ML estimates for materials that may not exist

ML-HSE06 + SOC run on GaAs₁₋ₓSbₓ (x = 0.8125)/AlAs on a (001) GaAs substrate (remark: this method failed a lab check) finished: electron barrier from the first layer into the second = -0.1 eV
ML-HSE06 + SOC run on GaSb/In₀.₄₃₇₅Al₀.₄₃₇₅Ga₀.₁₂₅As on a (001) InP substrate (remark: this method failed a lab check) finished: electron barrier from the first layer into the second = -0.5 eV